Estimates, from a fitted model

For each compound: ML-estimated thermal conductivity κ [W/mK]; ML-estimated volume per atom [Å³]
ZnAl2GeS6: 1.96, 21.3
LiPrTe2: 1.28, 29.9
Bi5CdCe3: 1.99, 30.3
CdSr4Ge2S9: 0.95, 24.2
AuS2: 7.0, 21.0
Sn6SiS8: 0.79, 25.5
MgH4SO6: 1.86, 9.36
Ni2MgSe3: 2.27, 17.66
CrS5: 3.18, 21.4
YbGeAsO5: 3.22, 13.26
KGd0.03Y0.97O2: 5.1, 16.05
Cd9Mg4Yb6Se22: 1.40, 25.6
RbLaTi2O6: 2.10, 12.78
Zn0.53Hg0.47Te: 1.30, 30.5
Ag3La3Sb4: 1.45, 26.3
CuGa0.05Cr0.95O2: 4.59, 10.90